- Hg₂SnSiP₄ [No. 82]: ML-r2SCAN r2SCAN electronic dielectric constant 13.0
- CdSnP2S7 [C2]: ML-HSE06, on the structure from r²SCAN+U optical permittivity ε_opt 6.03
- Sc4O4Se3 [Amm2]: ML-HSE06 optical permittivity ε_opt 9.3
- EuCoTeO₆ [No. 163]: ML-r²SCAN+U and HSE06 optical permittivity ε_opt 4.20
- RbLiPbO₃ [No. 63]: ML-HSE06 optical permittivity ε_opt 3.60
- Sc₁₂Sb₆Te₁₇S₃₉ [No. 1]: ML-r2SCAN r2SCAN electronic dielectric constant 9.9
- Al₃₁RuO₄₈ [No. 146]: ML-PBEsol+U optical permittivity ε_opt 3.55
- InNbTeO5(TeO3) [Pca21]: ML-HSE06 optical permittivity ε_opt 4.65